Rough figures, taken from calculations and perturbed at random

Calculations on a nearest-neighbor pair of Ti replacing a Hf atom and a Si atom occupying a Hf site in polar orthorhombic HfO2 (Pca21) with approximate HSE06 yield a binding energy (positive if they attract) (Si_Hf(-1) + Ti_Hf(-1) → Si_Hf–Ti_Hf(-2)) of 0.19 eV.
With approximate HSE06, we obtain for a complex of an extra, interstitial carbon atom and a fluorine interstitial in 4H-SiC (remark: the host may rearrange around C_i–F_i(+3)) a complex binding energy, C_i(+2) + F_i(+1) → C_i–F_i(+3) of 1.91 eV.
Calculations on the Mg-on-Ga substitution and the Te-on-P substitution side by side in zinc-blende GaP (F-43m) with approximate HSE06 yield a stabilization energy of the pair in Mg_Ga(-1) + Te_P(+1) → Mg_Ga–Te_P(0) of 0.45 eV.
Calculations on In occupying one Ge site with a single O interstitial as its nearest neighbour in diamond-cubic Ge (Fd-3m) with approximate HSE06 yield a complex binding energy with E_F at the valence band's top of 0.46 eV.